Machine-learning estimates, not calculations

Task: estimate the ML-predicted r2SCAN+rVV10 result for the hexagonal LaCu₂(101̄1)/tetragonal V₃B₂(201) interface.
Answer: ideal work of separation (W_sep) 3.2 J m-2

Q: What does ML-predicted r2SCAN+rVV10 give for Be(0001) on CaMoO4(001) (scheelite structure) (remark: this method failed a lab check: a work of adhesion's change between two substrates)?
A: The separation work is 0.5 J m-2.

Q: What does ML-predicted r2SCAN+rVV10 give for the orthorhombic Ba₂PdF₆(100)/cubic PbTiO₃(100) interface?
A: The ideal work of separation (W_sep) is 1.5 J m-2.

Q: What does ML-predicted r2SCAN+rVV10 give for Fm-3m Al(111) on Fm-3m Rb2Te(111) (remark: this method failed a lab check: work of separation)?
A: The ideal work of separation (W_sep) is 0.3 J m-2.